Estimates, from a fitted model

We study VAsO4, whose ML-estimated volume per atom is 13.2 Å³.
At room temperature, MgSiN2Yb0.0074Y0.0126O0.03 has an ML-estimated thermal conductivity λ of 19 W/(m K).
Panel (b): KSe, room-temperature ML-estimated forbidden gap 1.84 eV.
The room-temperature ML-estimated volume per atom of AlNaO8W2 is 13.84 Å³.
Input parameters for Al6Te10Pb: ML-estimated fundamental band gap = 2.43 eV
Inset: Be0.2Cd0.8Se; ML-estimated fundamental gap = 1.96 eV.
Inset: PSCl; ML-estimated band gap = 3.65 eV.
The room-temperature ML-estimated bandgap for Ba4Sb3Se8Br is approximately 1.3 electron-volts.
Under ambient conditions, NaTiVWSe8 has an ML-estimated relative permittivity of 22.
PtNa2F6 displays an ML-estimated refractive index of 1.55.
The ML-estimated static dielectric constant of BiRhO3 is on the order of 40.5.
N4O3 (RT): ML-estimated band gap = 2.56 eV
LiIn4H13Os2, ML-estimated compression modulus: 53 GPa (RT)
ML-estimated static dielectric constant (Ba2MgC2O7): 9.3
Ba2OsSF6 has an ML-estimated volume per atom that is 17.30 Å^3.
TaNaI6 (P21/c) sample notes — ML-estimated forbidden gap should be 1.38 eV.